Estimated by a model fitted to DFT

crystal; functional; remark; ideal work of separation [J/m2]
V-ended vanadium diboride (0001) (aluminium diboride type) covered by nickel(111); surrogate r2SCAN+rVV10; this method has passed no lab check, and failed one on pairs that react; 5.47
film of ZrRh3(111) on pentaniobium trisilicide (101); surrogate r2SCAN+rVV10; -; 4.68
R-3m MoB2(01-12) on P6/mmm HfB2(0001); surrogate r2SCAN+rVV10; -; 4.6
Fm-3m Rh(110) on Pm-3m PdCu3(110); surrogate r2SCAN+rVV10; -; 5.01